Estimated by a model fitted to DFT

MoO₂(010) (P2₁/c)/SrMg₂Sb₂(0001) (P3̄m1) / estimated r2SCAN+rVV10 (remark: this method failed a lab check: work of separation) / separation work: 1.12 J/m^2
PdCoO₂(011̄5) (R3̄m)/NiAl(110) (Pm3̄m) / estimated r2SCAN+rVV10 / separation work: 2.9 J/m^2
I4/mcm CuAl2(110) on P6/mmm YCo5(0001) / estimated r2SCAN+rVV10 / separation work: 4.67 J/m^2
NbP(001) (I4₁md)/Lu₂O₃(100) (Ia3̄) / estimated r2SCAN+rVV10 (remark: this method failed a lab check: work of separation) / separation work: 1.54 J/m^2